# Values estimated by a neural network for materials that may not exist (not calculations)

[ML-r2SCAN] (11-20)-oriented hexagonal Mg3MnH7 surface (P63/mmc), from the bulk band edges: ionization energy = 4.34 eV
[ML-r2SCAN] (12-32)-oriented rhombohedral Sr2Cd(PO4)2 surface (R-3m), from the bulk band edges: ionization energy = 6.94 eV
[ML-r²SCAN+rVV10] Cs2TeI6 (P4/mnc), (211) surface, from the bulk band edges: ionization energy = 6.03 eV
[ML-HSE06] (001)-oriented tetragonal Sr2OSe surface (I-42d), from the bulk band edges: ionization energy = 4.61 eV
[ML-r2SCAN] monoclinic (C3H6O)(Br2) (C2/c), (110) surface, from the bulk band edges: ionization energy = 6.31 eV
[ML-r²SCAN+rVV10] (01-15)-oriented rhombohedral Mg3Cd3Se2S4 surface (R-3m), from the bulk band edges: ionization energy = 5.33 eV
[ML-HSE06] (001)-oriented triclinic C10H5ClF2N2OS surface (P-1), from the bulk band edges: ionization energy = 6.19 eV
[ML-r2SCAN] (100)-oriented tetragonal Ra2GdNbO6 surface (I4/m), from the bulk band edges: ionization energy = 5.77 eV